ML estimates for real and hypothetical materials.

* P63/mcm Zr5Ge3(10-10) on P2/c ScTaO4(110), fit 3: ML-r2SCAN+rVV10 with HSE06 band edges (remark: this method failed a lab check) Schottky barrier to the conduction band 1.02 eV
* tetragonal ordered Hg0.25Cd0.75Te (P-4m2, #115), Li dopant on a Hg site: ML-r2SCAN+rVV10 with HSE06 band edges (remark: further charges may be stable) (0/1−) acceptor level above the valence band 0.03 eV
* triclinic ScNb5Ru6 (P-1, #2): ML-DFT-r2SCAN room-temperature resistivity 75 μΩ·cm
* orthorhombic V2Ti2Ga (Cmmm, #65): ML-DFT-r2SCAN plasma energy 2.92 eV
* Ag2CuF6 (P2/m): ML-DFT-r2SCAN (remark: without LO-TO splitting) highest-frequency Γ mode without LO–TO splitting 488 1/cm
* Rh(001) coating on HfGeO4(001) (scheelite structure): ML-r2SCAN+rVV10 with HSE06 band edges Schottky barrier to the conduction band 2.39 eV
* tetragonal Pd2AgGa(102) surface (P4/mmm, #123): ML-RPBE ΔE_H (RPBE) -0.19 eV
* F-43m BeS(110) on P-3m1 La2O2Se(0001): ML-r2SCAN+rVV10 with HSE06 band edges valence band discontinuity ΔE_v (positive if higher in BeS) -0.62 eV
* amorphous Sn78Ga13In9 oxide: ML-r2SCAN+rVV10 (remark: a learned potential made the glass) Young's modulus 128 GPa
* cubic Au (Fm-3m, #225), single tellurium impurity atom: ML-DFT-r2SCAN solution energy referenced to the solute's elemental chemical potential 0.92 eV
* Rb2TcF6 (P-3m1): ML-DFT-HSE06 ε_∞ 2.26
* monoclinic PdAu2Pb2(001) surface (C2/c, #15): ML-DFT-r2SCAN electron work function 4.15 eV